According to ML-r2SCAN+rVV10, amorphous hafnium aluminum zirconium oxynitride (Hf$_{0.67}$Al$_{0.28}$Zr$_{0.05}$O$_{1.697}$N$_{0.108}$) (remark: a learned potential made the glass) has a ρ of 8.0 g/cc.
At the ML-r2SCAN+rVV10 level, amorphous Ge$_{0.42}$Zn$_{0.31}$W$_{0.15}$Al$_{0.12}$O$_{1.78}$ (remark: a learned potential made the glass) shows a ρ of 4.9 g/cc.
According to ML-DFT-r2SCAN, amorphous Fe$_{0.47}$Zr$_{0.33}$Si$_{0.2}$ (remark: a learned potential made the glass) has a ρ of 6.6 g/cc.
According to ML-r2SCAN+rVV10, amorphous In16Ca47Se37 (remark: a learned potential made the glass) has a ρ of 3.7 g/cc.
At the ML-r2SCAN+rVV10 level, amorphous Ni40Y37Ta23 oxide (remark: a learned potential made the glass) shows a ρ of 6.4 g/cc.
According to ML-r2SCAN+rVV10, amorphous Te$_{0.64}$Hf$_{0.36}$O$_{x}$ (remark: a learned potential made the glass) has a ρ of 6.5 g/cc.
According to ML-r2SCAN+rVV10, amorphous B$_{0.74}$Al$_{0.21}$Nb$_{0.05}$O$_{1.55}$ (remark: a learned potential made the glass) has a ρ of 2.2 g/cc.
According to ML-r2SCAN+rVV10, amorphous La$_{0.69}$Ba$_{0.31}$O$_{1.34}$ (remark: a learned potential made the glass) has a ρ of 5.8 g/cc.
According to ML-r2SCAN+rVV10, amorphous Zr$_{0.5}$Mg$_{0.33}$Zn$_{0.17}$O$_{1.5}$ (remark: a learned potential made the glass) has a ρ of 4.9 g/cc.
According to ML-r2SCAN+rVV10, amorphous Zr$_{0.54}$Te$_{0.46}$O$_{x}$ (remark: a learned potential made the glass) has a ρ of 5.3 g/cc.
At the ML-r2SCAN+rVV10 level, amorphous Sc$_{0.42}$Zr$_{0.41}$Na$_{0.09}$Si$_{0.08}$O$_{1.66}$ (remark: a learned potential made the glass) shows a ρ of 4.4 g/cc.
According to ML-DFT-r2SCAN, amorphous Zr76Al24 (remark: a learned potential made the glass) has a ρ of 5.8 g/cc.
At the ML-DFT-r2SCAN level, amorphous Ni$_{0.58}$Ga$_{0.42}$ (remark: a learned potential made the glass) shows a ρ of 8.4 g/cc.
According to ML-r2SCAN+rVV10, amorphous germanium magnesium boron oxynitride (Ge$_{0.76}$Mg$_{0.13}$B$_{0.11}$O$_{0.273}$N$_{1.028}$) (remark: a learned potential made the glass) has a ρ of 4.4 g/cc.
At the ML-r2SCAN+rVV10 level, amorphous titanium zirconium lanthanum oxynitride (Ti$_{0.73}$Zr$_{0.17}$La$_{0.1}$O$_{0.915}$N$_{0.69}$) (remark: a learned potential made the glass) shows a ρ of 4.7 g/cc.
According to ML-r2SCAN+rVV10, amorphous Te$_{0.65}$Bi$_{0.28}$Hf$_{0.05}$Zr$_{0.02}$O$_{1.86}$ (remark: a learned potential made the glass) has a ρ of 6.5 g/cc.
According to ML-r2SCAN+rVV10, amorphous Zr$_{0.7}$Si$_{0.21}$Ge$_{0.09}$O$_{x}$ (remark: a learned potential made the glass) has a ρ of 4.7 g/cc.
According to ML-DFT-r2SCAN, amorphous Co$_{0.51}$Ca$_{0.27}$Fe$_{0.22}$ (remark: a learned potential made the glass) has a ρ of 5.2 g/cc.
At the ML-r2SCAN+rVV10 level, amorphous Ti$_{0.68}$Si$_{0.22}$Ga$_{0.1}$O$_{1.95}$ (remark: a learned potential made the glass) shows a ρ of 3.6 g/cc.
At the ML-r2SCAN+rVV10 level, amorphous silicon zirconium oxynitride (Si$_{0.81}$Zr$_{0.19}$O$_{1.021}$N$_{0.653}$) (remark: a learned potential made the glass) shows a ρ of 3.2 g/cc.
At the ML-r2SCAN+rVV10 level, amorphous Si$_{0.54}$Y$_{0.27}$Sr$_{0.19}$O$_{1.68}$ (remark: a learned potential made the glass) shows a ρ of 3.7 g/cc.
At the ML-DFT-r2SCAN level, amorphous Si$_{0.46}$Ti$_{0.4}$Co$_{0.14}$ (remark: a learned potential made the glass) shows a ρ of 4.8 g/cc.
According to ML-DFT-r2SCAN, amorphous Fe51Ni22P16Co11 (remark: a learned potential made the glass) has a ρ of 7.6 g/cc.
At the ML-r2SCAN+rVV10 level, amorphous Se$_{0.59}$S$_{0.22}$Ga$_{0.19}$ (remark: a learned potential made the glass) shows a ρ of 4.0 g/cc.